Neural-network predictions for real and hypothetical materials.

When Mn2SiB4Mo2O15 (P-1, No. 2) is calculated with ML-r2SCAN+U and HSE06, the ε_∞ is 4.0.
When CsFeBr4 (Pnma, No. 62) is calculated with ML-hybrid DFT (HSE06), the ε_∞ is 3.1.
When RbZnCl3 (Cmcm, No. 63) is calculated with ML-hybrid DFT (HSE06), the ε_∞ is 2.7.
When Mg2HgSe3 (Cmc21, No. 36) is calculated with ML-DFT (r2SCAN), the high-frequency dielectric constant ε_∞ (r2SCAN) is 5.5.